What's the ML-estimated static relative permittivity of BaGe2B2O8 (Pnma, orthorhombic)? It's 7.6.
Just to confirm, the room-temperature ML-estimated static dielectric constant of PbSn0.92Ti0.08O3 (P4mm) is 78.
pretty sure the ML-estimated static dielectric constant of TaLaTeO6 is 22
The ML-estimated static dielectric constant shown by MgTiTa2O8 is 21.